Surrogate-model predictions for possibly hypothetical materials.

formula & space group & system & theory & remark & result \\
\hline
two-layer NiBr(OH) slab & - & - & ML-r2SCAN+rVV10 & this method failed a lab check & work of separation W_sep 0.400 J/m² \\
InAsSb (Sb content 6.25%)–GaAsSb (Sb content 50%) heterointerface, (001) orientation, at the in-plane lattice constant of InP & - & - & ML-HSE06 with spin–orbit coupling & this method failed a lab check & barrier height for holes going from the first layer to the second layer -0.13 eV \\
NpPt(530) slab & Cmcm & - & ML-RPBE & - & Ead of H using RPBE -0.24 eV \\
ZnSe–GaAsSb (Sb content 68.75%) heterointerface, (001) orientation, at the in-plane lattice constant of InP & - & - & ML-HSE06 with spin–orbit coupling & this method failed a lab check & barrier height for holes going from the first layer to the second layer -1.35 eV \\
Cu₂HfO₃(112̄1) slab & P6̄2m & - & ML-DFT-r2SCAN & - & IP 4.80 eV \\
Pb(001)/ilmenite-structured MgTiO₃(0001) interface & - & - & ML-r2SCAN+rVV10 & this method failed a lab check & W_sep 0.50 J/m² \\
hanawaltite (Hg₇O₃Cl₂) & - & - & ML-DFT-r2SCAN & - & effective mass of electrons 0.49 m₀ \\
interface between Pt₃Ga and Al₂O₃ & - & - & ML-DFT-r2SCAN & a learned potential made the glass & unrelaxed W_sep 1.17 J/m² \\
orthorhombic IrSi(101) on a tetragonal CuAlS₂(101) substrate & - & - & ML-r2SCAN+rVV10 & this method failed a lab check & W_sep 1.36 J/m² \\
CsKSiO3 & Cmcm & - & ML-DFT-r2SCAN & - & hole mass 4.5 m₀ \\
hexagonal LaZn₅(0001) on a tetragonal CoPt(101) substrate, fit 3 & - & - & ML-r2SCAN+rVV10 & this method failed a lab check & W_sep 3.63 J/m² \\
tetragonal Ta₅Si₃(101) contact on orthorhombic BaPdS₂(110) & - & - & ML-r2SCAN+rVV10 with HSE06 band edges & this method failed a lab check & Schottky barrier Φn 0.00 eV \\
Hf3Sn7O20 & Pmma & - & ML-DFT-r2SCAN & without LO-TO splitting & top zone-centre optical mode 799 1/cm \\
dirubidium tungstate & I4/mmm & O interstitial migration, path: the easiest & ML-r2SCAN on a learned potential's paths & - & diffusion energy barrier 0.92 eV \\
glassy aluminum-silicon-antimony-selenium (50 at.% Al, 11 at.% Si, 20 at.% Sb and 19 at.% Se) & - & - & ML-r2SCAN with HSE06's shift & a learned potential made the glass; this method failed a lab check & estimated Tauc band gap 1.34 eV \\
TlCuSn7Se25 & Pmc21 & Pt on Sn's site & ML-DD-RSH-CAM & further charges may be stable & (0/−1) thermodynamic transition level above the valence band edge 0.95 eV \\
hafnium trisulphide & Cmcm & P_S & ML-DD-RSH-CAM & further charges may be stable & (+1/0) thermodynamic transition level above the valence band edge 0.91 eV \\
Ti₃TaN & Pm3̄m & - & ML-r2SCAN, quasi-harmonic to first order & - & mean linear thermal expansion coefficient at 300 K from r2SCAN 5.9 10⁻⁶/K \\
BeSi₂Sb₂ & F222 & W_Sb & ML-DFT-HSE06 & further charges may be stable & (+1/0) thermodynamic transition level above the valence band edge 0.09 eV \\
C₂H₆Sn₂O & P2₁2₁2₁ & - & ML-r2SCAN+rVV10 & - & effective mass of electrons 1.02 m₀ \\
hexagonal PbI₂(0001) [4H polytype] on an orthorhombic Si₂CN₄(100) substrate & - & - & ML-r2SCAN+rVV10 & this method failed a lab check & W_sep 0.19 J/m² \\
C₁₃H₁₃ClN₂OSe & P1̄ & - & ML-r2SCAN+rVV10 & - & hole mass 8.1 m₀ \\
Y4Re3Se & Imma & - & ML-DFT-r2SCAN & - & bulk modulus B 103 GPa \\
Ba₆Au₃Sb & P2₁/m & - & ML-DFT-r2SCAN & - & ΔEf -0.78 eV atom⁻¹ \\
Zn2InPSe2 & Imm2 & - & ML-r2SCAN+rVV10 & - & effective mass of electrons 0.125 m₀ \\
Ti2SnO2 & I4/mmm & (112) surface & ML-DFT-r2SCAN & - & work function Φ 3.96 eV \\
Hf7Ru(P2O7)8 & P1 & - & ML-DFT-HSE06 & without LO-TO splitting & top zone-centre optical mode 1323 1/cm \\
cubic NiSi₂(110) on a cubic Bi₄Ge₃O₁₂(110) substrate & - & - & ML-r2SCAN+rVV10 & this method failed a lab check & W_sep 1.30 J/m² \\
Ni₄Cu₄Zn & I4/mmm & - & ML-DFT-r2SCAN & - & shear modulus of elasticity 69 GPa \\
SiGe(001) covered by ZrZn₂ & - & - & ML-r2SCAN with HSE06 band edges & this method failed a lab check & Schottky barrier Φn 0.46 eV \\
glassy Ta-W-Hf-O (cation ratio Ta:W:Hf = 75:21:4) & - & - & ML-r2SCAN+rVV10 & a learned potential made the glass & density 6.97 g/cc \\
amorphous SiO₂/HfO₂ with a mixed-oxide dipole layer (75% Po, 25% Ga) & - & - & ML-DFT-r2SCAN & a learned potential made the glass; this method failed a lab check; the HfO2 is largely crystalline & Vth change -0.720 V \\